Approximate values from a learned model for possibly hypothetical materials (not calculations).

Q: What does ML-r²SCAN+rVV10 with HSE06 band edges give for SrSiO3(11-1) deposited on cubic ZnS(110)?
A: The valence-band offset (SrSiO3 minus ZnS) is -2.30 eV.

Q: What does ML-r²SCAN+rVV10 with HSE06 band edges give for Al5C3N(0001) deposited on Sr3P2O8(0001)?
A: The valence-band offset (Al5C3N minus Sr3P2O8) is 2.81 eV.

Q: What does ML-r²SCAN+rVV10 with HSE06 band edges give for InSe(0001) (P-6m2) deposited on tetragonal HfO2(100)?
A: The valence-band offset (InSe minus HfO2) is 1.26 eV.

Task: estimate the ML-r²SCAN+rVV10 with HSE06 band edges result for Pnnm FeSe2(010) on Cmc21 Si2N2O(100).
Answer: valence-band offset (FeSe2 minus Si2N2O) 2.07 eV